Calculated results with some random noise added

When a nearest-neighbor pair of a boron atom occupying a gallium site and arsenic replacing a nitrogen atom in wurtzite GaN is calculated with approximate HSE06, the equilibrium binding energy at the conduction band's bottom is 1 eV.
When N on O's site next to a vacancy of O in alpha-quartz SiO2 in P3221 is calculated with approximate HSE06 (remark: N_O–v_O(+2) has rearranged away from the named sites; N_O–v_O(+1) has rearranged away from the named sites), the transition level above valence band (+2/+1) is 0.52 eV.
When an Al atom occupying a Zn site next to a H_i interstitial in InGaZnO4 in P2/m (an ordered alloy) is calculated with approximate HSE06, the binding energy (positive if they attract) (between neutral defects) is -0.68 eV.
When Mg on Sc's site next to interstitial H in bixbyite Sc2O3 is calculated with approximate HSE06, the 0/-2 ionization level above the VBM is 4.26 eV.
We ran approximate HSE06 on the nearest-neighbour configuration of a vacancy on the Ge sublattice and Si on the Ge sublattice in diamond-cubic Ge in Fd-3m and found that its ε(-2/-3) measured down from the conduction band edge is -0.33 eV.
We ran approximate HSE06 on mobile interstitial Sn carrying total charge 0 in bulk hexagonal BN (unpaired electrons: 2) and found that its energy barrier for diffusion (excluding formation) (within the (0 0 1) plane) is 0.01 eV.
We ran approximate HSE06 on interstitial H beside N substituting for O in monoclinic HfO2 in P21/c (remark: the host may rearrange around N_O–H_i(+5); N_O–H_i(+5) may not be converged) and found that its binding energy (positive if they attract) (N_O(+4) + H_i(+1) → N_O–H_i(+5)) is -0.63 eV.
When Mg on the Zn sublattice with Ga at a site normally held by Zn as its nearest neighbour in wurtzite ZnO is calculated with approximate HSE06, the binding energy (attraction positive) for Ga_Zn(+1) + Mg_Zn(0) → Ga_Zn–Mg_Zn(+1) is 0 eV.
We ran approximate HSE06 hybrid DFT on vanadium (V, which isn't a vacancy) on Si's site next to interstitial F in 4H-SiC in P63mc and found that its E_bind (vanadium_Si⁻¹ + Fᵢ⁻¹ -> (vanadium_Si-Fᵢ)⁻², positive means attraction) is 0.17 eV.
When Mg_Ga–V_Ga pair in the -4 charge state in Ga2O3 in C2/m (β-phase) is calculated with approximate r2SCAN (remark: The guest and the vacancy have formal charges of one sign, so they may repel, and be kept together only by the definition), the kinetic barrier to long-range diffusion (along [0 1 0]) is 1.57 eV.
We ran approximate r2SCAN on vacancy-assisted F on O sites (with V_O) [+1] in LaAlO3 (rhombohedral) (remark: At the highest saddle the closed shell isn't the lowest electronic state) and found that its hopping barrier for long-range diffusion (in all three dimensions) is 2.83 eV.
We ran approximate HSE06 on N on O's site next to Y on Zr's site in monoclinic ZrO2 in P21/c and found that its complex binding energy, N_O(+4) + Y_Zr(-1) → N_O–Y_Zr(+3) is 1.25 eV.
When Sn on In's site next to Te on As's site in In0.5Ga0.5As, with In and Ga in alternate (001) planes (the real alloy is mostly random) is calculated with approximate HSE06, the binding energy (positive if they attract) (Sn_In(+1) + Te_As(+1) → Sn_In–Te_As(+2)) is -0.94 eV.
When diffusing Au interstitials with charge +3 in tetragonal SrTiO3 is calculated with approximate r2SCAN (remark: r2SCAN's barrier changed by -0.31 eV from the smaller supercell to the larger, so it may not be converged in the cell's size), the kinetic barrier to long-range diffusion (in all three dimensions) is 2.66 eV.
When a single Ca vacancy next to Na on the Ca sublattice in CaF2 in Fm-3m is calculated with approximate HSE06 (remark: the host may rearrange around Na_Ca–v_Ca(0); the host may rearrange around Na_Ca–v_Ca(-1)), the thermodynamic 0/-1 level above the valence band is 1.26 eV.
When the +3 state of the In interstitial in TiO2 in P42/mnm (rutile) is calculated with approximate r2SCAN (remark: In r2SCAN a form with the displaced host atom further from the guest, or the host further rearranged, lies up to 0.5 eV below the lowest compact form), the hopping barrier for long-range diffusion (in all three dimensions) is 0.89 eV.
We ran approximate DFT (r2SCAN) on vacancy-assisted diffusion of substitutional vanadium on tantalum sites in bcc Ta and found that its 3D migration barrier is 0.73 eV.
We ran approximate HSE06 on Ti on interstitial sites carrying total charge +2 in Y2O3 in Ia-3 (bixbyite, unpaired electrons: 2) and found that its rate-limiting migration barrier (in all three dimensions) is 2.35 eV.
When interstitial Cl diffusion in HfSiO4 in I41/amd (zircon-type, charge +1) is calculated with approximate r2SCAN (remark: The lowest form's or the saddle's largest moves, in the smaller cell and then in HSE06, add up to over 0.8 Å, so HSE06's value is less sure), the migration energy (along [0 0 1]) is 0.69 eV.
We ran approximate HSE06 on the La_Zr-Si_Hf complex in HfZrO4 in Pc (an ordered alloy) and found that its 0/-1 ionization level above the VBM is 0.81 eV.
When Si substituting for N next to Si replacing a N atom in beta-Si3N4 in P63/m is calculated with approximate HSE06, the binding energy evaluated at the valence band's top is -0.6 eV.
When zinc substituting for indium beside tin replacing an indium atom in bixbyite In2O3 is calculated with approximate HSE06, the binding energy (positive if they attract) (between neutral defects) is 2.27 eV.
When migration of the vanadium interstitial in AlAs (aluminum arsenide) in F-43m (zinc-blende, q=+2, unpaired electrons: 3) is calculated with approximate r2SCAN, the migration barrier in all three dimensions is 1.51 eV.
When P_int^-1 in θ-Al2O3 is calculated with approximate r2SCAN (remark: The lowest form's or the saddle's largest moves, in the smaller cell and then in HSE06, add up to over 0.8 Å, so HSE06's value is less sure), the activation energy for migration (along [0 1 0]) is 1.29 eV.
When the Li_Be-Li_Be pair in wurtzite BeO in P63mc is calculated with approximate HSE06, the distance of the -1/-2 level below the conduction band is 6.98 eV.
We ran approximate HSE06 on Ni_int(+2) in SnO2 in P42/mnm (rutile, unpaired electrons: 2) (remark: By the program's test, r2SCAN's top is a crossing of two electronic states, and not a smooth saddle) and found that its migration barrier (along [0 0 1]) is 0.97 eV.
When interstitially diffusing C in Ag in Fm-3m (fcc) is calculated with approximate r2SCAN, the rate-limiting migration barrier (in all three dimensions) is 1.09 eV.
When the C interstitial with the Bi_Si substitutional defect as its nearest neighbour in diamond cubic Si in Fd-3m is calculated with approximate HSE06 (remark: at or just beyond a band edge in HSE06), the +2/+1 ionization level above the VBM is 0.05 eV.
When an empty O lattice site immediately neighbouring Al on the Si sublattice in zircon, ZrSiO4 is calculated with approximate HSE06, the ε(-1/-2) referenced to the valence band edge is 6.54 eV.
We ran approximate r2SCAN on interstitial Mo atoms, q = +2 in WSe2 in P63/mmc (bulk 2H, unpaired electrons: 4) (remark: r2SCAN's barrier changed by -0.13 eV from the smaller supercell to the larger, so it may not be converged in the cell's size) and found that its activation energy for migration (within the (0 0 1) plane) is 0.94 eV.
We ran approximate HSE06 on magnesium substituting for aluminum paired with magnesium on the aluminum site in wurtzite AlN in P63mc and found that its transition level above valence band (0/-1) is -0.06 eV.
When Ag on the W site paired with a W vacancy in W (bcc) is calculated with approximate r2SCAN, the kinetic barrier to long-range diffusion (in all three dimensions) is 2.45 eV.